{"compound": "SiVFe4", "space_group": "F-43m", "method": "ML-DFT-r2SCAN", "spin polarisation of current [%]": 26}
{"compound": "Mn6CoRh", "space_group": "P4/mmm", "method": "ML-DFT-r2SCAN", "spin polarisation of current [%]": -10}
{"compound": "RuRh4As5", "space_group": "P4/mmm", "method": "ML-DFT-r2SCAN", "spin polarisation of current [%]": 15}
{"compound": "NbVNi", "space_group": "Imma", "method": "ML-DFT-r2SCAN", "spin polarisation of current [%]": -2}